Estimates for ideal, clean interfaces

Task: estimate the surrogate r2SCAN+rVV10 result for CoF2(100) [P4_2/mnm] with a HoNiSb(110) [F-43m] overlayer.
Answer: work of separation 1.54 J/m²

Q: What does surrogate r2SCAN+rVV10 give for CoGa3(001) [P4_2/mnm] with a V(100) [Im-3m] overlayer?
A: The work of separation is 4.12 J/m².

Task: estimate the surrogate r2SCAN+rVV10 result for F-43m TaRuSb(110) on Fd-3m Bi2Sn2O7(110).
Answer: work of separation 1.87 J/m²

Task: estimate the surrogate r2SCAN+rVV10 result for In4Se3(010) [Pnnm] with a PbS(110) [Fm-3m] overlayer.
Answer: work of separation 0.46 J/m²

Q: What does surrogate r2SCAN+rVV10 give for MgAg(100) [Pm-3m] with a TiSi2(010) [Fddd] overlayer?
A: The work of separation is 2 J/m².

Q: What does surrogate r2SCAN+rVV10 give for HfS2(0001) [P-3m1] with a CaSO4(100) [Cmcm] overlayer?
A: The work of separation is 0.25 J/m².

Task: estimate the surrogate r2SCAN+rVV10 result for Ni3N(11-21) [P6_322] with a ScSi(001) [Cmcm] overlayer.
Answer: work of separation 3.58 J/m²

Task: estimate the surrogate r2SCAN+rVV10 result for KSmS2(10-14) [R-3m] with an YPt3(110) [Pm-3m] overlayer (remark: this method failed a lab check: work of separation).
Answer: work of separation 1.78 J/m²

Task: estimate the surrogate r2SCAN+rVV10 result for C2/m Ni3Sn4(20-1) on I41/amd YPO4(100) (remark: this method failed a lab check: work of separation).
Answer: work of separation 0.5 J/m²

Q: What does surrogate r2SCAN+rVV10 give for NdTe(100) [Fm-3m] with a TaN(100) [Fm-3m] overlayer?
A: The work of separation is 1.47 J/m².

Task: estimate the surrogate r2SCAN+rVV10 result for GdTaO4(010) [P2/c] with a Cu(110) [Fm-3m] overlayer (remark: this method failed a lab check: work of separation).
Answer: work of separation 1.07 J/m²

Task: estimate the surrogate r2SCAN+rVV10 result for Fe2B(101) [I4/mcm] with a W5Si3(110) [I4/mcm] overlayer.
Answer: work of separation 4.91 J/m²

Task: estimate the surrogate r2SCAN+rVV10 result for ZrW2(110) [Fd-3m] with a Ru7B3(11-20) [P6_3mc] overlayer.
Answer: work of separation 6.37 J/m²

Task: estimate the surrogate r2SCAN+rVV10 result for La(111) on Ga-ended Ti2GaC(0001) (211 MAX structure) (remark: this method has passed no lab check, and failed one on pairs that react).
Answer: work of separation 2.72 J/m²

Q: What does surrogate r2SCAN+rVV10 give for MoSi2(001) [I4/mmm] with a ZrRu(100) [Pm-3m] overlayer?
A: The work of separation is 5.52 J/m².

Q: What does surrogate r2SCAN+rVV10 give for HfSe3(001) [P2_1/m] with an YPt2(110) [Fd-3m] overlayer (remark: this method failed a lab check: work of separation)?
A: The work of separation is 1.74 J/m².

Task: estimate the surrogate r2SCAN+rVV10 result for TbMg(100) [Pm-3m] with a Ta5N6(10-10) [P6_3/mcm] overlayer.
Answer: work of separation 4.38 J/m²

Task: estimate the surrogate r2SCAN+rVV10 result for Fe(100) [Im-3m] with a W2B(211) [I4/mcm] overlayer.
Answer: work of separation 4.82 J/m²

Q: What does surrogate r2SCAN+rVV10 give for PdTe(10-10) [P6_3/mmc] with a Zr3Te(101) [I-4] overlayer?
A: The work of separation is 2.45 J/m².

Task: estimate the surrogate r2SCAN+rVV10 result for AgAlTe2(103) [I-42d] with a Tc(10-11) [P6_3/mmc] overlayer (remark: this method failed a lab check: work of separation).
Answer: work of separation 2.39 J/m²

Task: estimate the surrogate r2SCAN+rVV10 result for a Co(0001)/Si-terminated 312 MAX-structured Ti3SiC2(0001) stack (remark: this method has passed no lab check, and failed one on pairs that react).
Answer: work of separation 4.44 J/m²

Task: estimate the surrogate r2SCAN+rVV10 result for P63mc Ru7B3(10-10) on P63/m AcCl3(10-10) (remark: this method failed a lab check: work of separation).
Answer: work of separation 0.99 J/m²

Task: estimate the surrogate r2SCAN+rVV10 result for HfS2(0001) [P-3m1] with a GdNbO4(010) [C2/c] overlayer.
Answer: work of separation 0.22 J/m²

Task: estimate the surrogate r2SCAN+rVV10 result for I4/mmm TaNi2(001) on Fm-3m TiC(100).
Answer: work of separation 4.38 J/m²

Q: What does surrogate r2SCAN+rVV10 give for Mo2GaC(10-12) [P6_3/mmc] with a SmRh(110) [Pm-3m] overlayer?
A: The work of separation is 3.14 J/m².

Task: estimate the surrogate r2SCAN+rVV10 result for Im-3m Ir3Ge7(100) on Fm-3m LiBr(100) (remark: this method failed a lab check: work of separation).
Answer: work of separation 0.33 J/m²

Task: estimate the surrogate r2SCAN+rVV10 result for Fm-3m TaC(100) on P3121 Te(10-10) (remark: this method failed a lab check: work of separation).
Answer: work of separation 1.36 J/m²

Q: What does surrogate r2SCAN+rVV10 give for R-3m PtCoO2(0001) on R-3m LiPb(10-11)?
A: The work of separation is 3.88 J/m².

Task: estimate the surrogate r2SCAN+rVV10 result for LaOCl(001) [P4/nmm] with a RbHoS2(0001) [R-3m] overlayer.
Answer: work of separation 0.19 J/m²

Task: estimate the surrogate r2SCAN+rVV10 result for Ti3Al(0001) [P6_3/mmc] with a FeNi3(111) [Pm-3m] overlayer.
Answer: work of separation 4.87 J/m²

Q: What does surrogate r2SCAN+rVV10 give for I4/mmm VNi3(112) on C2/m TaAs2(10-1)?
A: The work of separation is 2.92 J/m².

Q: What does surrogate r2SCAN+rVV10 give for HfB2(0001) [P6/mmm] with a Pd(110) [Fm-3m] overlayer?
A: The work of separation is 5.78 J/m².